Output of a DFT surrogate for materials that may not exist.

C14H12ClNO2S (P-1, #2)
functional: ML-HSE06 hybrid DFT
predicted direct gap Eg^dir: 4.1 eV

Cu3V5K15O23 (C2/c, #15)
functional: ML-r2SCAN meta-GGA
predicted direct gap Eg^dir: 1.3 eV

V4SeO3F12 (P63mc, #186)
functional: ML-r2SCAN+rVV10
predicted direct gap Eg^dir: 2.1 eV

MgSr3O4 (P-4m2)
functional: ML-HSE06 hybrid DFT
predicted direct gap Eg^dir: 4.5 eV

AgDy5S8 (I-4, #82)
functional: ML-r2SCAN+rVV10
remark: 4f levels left out
predicted direct gap Eg^dir: 2.1 eV

CdY4O7 (P2/c, #13)
functional: ML-HSE06 hybrid DFT
predicted direct gap Eg^dir: 4.5 eV

ScInNK2Se2Cl (P21/m, #11)
functional: ML-HSE06+D3
predicted direct gap Eg^dir: 2.8 eV

Sb2TeO14W2 (R-3, #148)
functional: ML-r2SCAN meta-GGA
predicted direct gap Eg^dir: 2.7 eV

TaLi7N4 (P42/nmc, #137)
functional: ML-HSE06 hybrid DFT
predicted direct gap Eg^dir: 4.5 eV

HfTl2Te3 (P21/m, #11)
functional: ML-HSE06 hybrid DFT
predicted direct gap Eg^dir: 0.6 eV

ErRbBr4 (I41/amd, #141)
functional: ML-r2SCAN+rVV10
remark: 4f levels left out
predicted direct gap Eg^dir: 4.6 eV

Ga2MgSiP4 (I-42m, #121)
functional: ML-HSE06 hybrid DFT
predicted direct gap Eg^dir: 2.2 eV